Predictions of a model fitted to DFT for real and hypothetical materials

SbSeS glass (atomic ratio Sb:Se:S = 25:23:52); an ML model of a learned potential; density ρ: 3.93 g/cm3
monoclinic As2O6Sr in C2/c, substitutional Nb on the As site, in the growth that favours it most; ML-r²SCAN with HSE06 band edges (remark: further charges may be stable); formation energy with the Fermi level at midgap: 1.18 eV
cubic BiMgSe3Y3 in Pm-3m, (100) surface; ML-DFT-PBEsol; surface formation energy: 0.41 J m-2
rhombohedral Ca3Fe3InNiSn4 in R-3m; ML-DFT-HSE06; estimated electronic band gap: 0.00 eV
tetragonal Be3MnS2Se2 in P-4m2, (001) surface; ML-DFT-r2SCAN; surface formation energy: 0.79 J m-2
SiSe2 in Ibam, B on Si's site; an ML model of the study of a defect (r²SCAN+rVV10, against HSE06's band edges) (remark: further charges may be stable); defect formation energy at mid-gap under the most favorable growth conditions: 0.53 eV
junction between Sr0.5Pb0.5ZrO3 and strontium zirconate, pseudomorphic on SrTiO3(001); an ML model of a dielectric-dependent hybrid+SOC (remark: this method failed a lab check); conduction-band offset (second layer minus the first layer): 0.44 eV
monoclinic BrCl3Cs18I20Rb6 in P2/c, (31-1) surface; ML-r²SCAN+rVV10; ionization potential: 5.23 eV